Sr₂Pd₇Zn₁₂ (P-6) / ML-r2SCAN meta-GGA / interband imaginary permittivity ε″ at 0.5 eV: 111
LaCrGa₃ (Cmcm) / ML-r2SCAN meta-GGA / interband imaginary permittivity ε″ at 0.5 eV: 36.4
La₃Fe₇Cu₄RhO₂ (P-6m2) / ML-r2SCAN meta-GGA / interband imaginary permittivity ε″ at 0.5 eV: 61
RuC₂ (Pmmn) / ML-r2SCAN meta-GGA / interband imaginary permittivity ε″ at 0.5 eV: 8.3
HfTi₃Rh₂ (P4mm) / ML-r2SCAN meta-GGA / interband imaginary permittivity ε″ at 0.5 eV: 58
CaScSb (I4/mmm) / ML-r2SCAN+rVV10 / interband imaginary permittivity ε″ at 0.5 eV: 9.8
Sc2AgGa6 (C2/m) / ML-r2SCAN meta-GGA / interband imaginary permittivity ε″ at 0.5 eV: 78
Y₄MoN₂ (Cmcm) / ML-r2SCAN meta-GGA / interband imaginary permittivity ε″ at 0.5 eV: 30.7
Y4Pt15As (P4/mmm) / ML-r2SCAN meta-GGA / interband imaginary permittivity ε″ at 0.5 eV: 45.4
Ca2PtCu12 (P4/mmm) / ML-r2SCAN meta-GGA / interband imaginary permittivity ε″ at 0.5 eV: 102
Sr₁₅AlBi₉Sb (Imm2) / ML-r2SCAN meta-GGA / interband imaginary permittivity ε″ at 0.5 eV: 2.90
Ti₃ZrPt₁₂ (P4/mmm) / ML-r2SCAN meta-GGA / interband imaginary permittivity ε″ at 0.5 eV: 16.2